According to ML-DFT-r2SCAN, Ga4 Mg5 Si1 (space group P4/mmm) has a highest plasma frequency of 9.5 eV.
According to ML-r2SCAN+rVV10, Y8Sb4AsTe3 (space group R-3m) has a highest plasma frequency of 4.0 eV.
According to ML-DFT-r2SCAN, Al2 Au4 Mg1 Pd1 (space group R3̄m) has a highest plasma frequency of 7.8 eV.
According to ML-DFT-r2SCAN, Mo1 N4 Ti2 Zr1 (space group P2/m) has a highest plasma frequency of 6.3 eV.
According to ML-r2SCAN+rVV10, La2ZnCuSe5 (space group Cmc21) has a highest plasma frequency of 2.2 eV.
At the ML-DFT-r2SCAN level, Cu3 Ga1 Pt4 (space group P4/mmm) shows a highest plasma frequency of 6.2 eV.
According to ML-DFT-r2SCAN, C1 Fe1 Hf1 Ni2 (space group P4/mmm) has a highest plasma frequency of 2.9 eV.
According to ML-DFT-r2SCAN, Ag3 N4 Na3 Sr14 (space group P422) has a highest plasma frequency of 2.1 eV.
At the ML-DFT-r2SCAN level, Hf1 Rh2 Sc1 (space group P6₃/mmc) shows a highest plasma frequency of 4.8 eV.
At the ML-DFT-r2SCAN level, Ba8 Ca1 (space group Cm) shows a highest plasma frequency of 1.5 eV.
According to ML-DFT-r2SCAN, Ag1 Ca3 Tl2 (space group Cmmm) has a highest plasma frequency of 5.8 eV.
At the ML-DFT-r2SCAN level, Cr3 Cu1 Sc4 (space group P4/mmm) shows a highest plasma frequency of 3.4 eV.
According to ML-DFT-r2SCAN, Mo5 V6 W1 (space group Immm) has a highest plasma frequency of 7.6 eV.
According to ML-DFT-r2SCAN, Y2Hg4AgSi3 (space group P-4m2) has a highest plasma frequency of 3.8 eV.
According to ML-DFT-r2SCAN, In2 Sr1 Zn2 (space group I4/mmm) has a highest plasma frequency of 6.4 eV.
According to ML-DFT-r2SCAN, Au1 Pt2 Se4 (space group R3̄m) has a highest plasma frequency of 3.5 eV.
At the ML-DFT-r2SCAN level, Ca1 Cr1 Hf1 O23 V9 (space group P6̄) shows a highest plasma frequency of 0.8 eV.
According to ML-DFT-r2SCAN, Os1 Ru1 Y12 Zn4 (space group C2/m) has a highest plasma frequency of 1.9 eV.
According to ML-DFT-r2SCAN, Fe1 Ga3 Rh4 Zr2 (space group P3m1) has a highest plasma frequency of 2.7 eV.
At the ML-DFT-r2SCAN level, YCoC2 (space group Cc) shows a highest plasma frequency of 1.0 eV.
According to ML-DFT-r2SCAN, CaLa5Ag6 (space group Immm) has a highest plasma frequency of 3.9 eV.
At the ML-DFT-r2SCAN level, Ni14 Y1 Zn1 (space group Amm2) shows a highest plasma frequency of 3.8 eV.
At the ML-r2SCAN+rVV10 level, As1 Ba2 Ge1 In1 (space group Pmmn) shows a highest plasma frequency of 0.7 eV.
At the ML-DFT-r2SCAN level, Au6 Ga1 Ge1 (space group P1̄) shows a highest plasma frequency of 6.4 eV.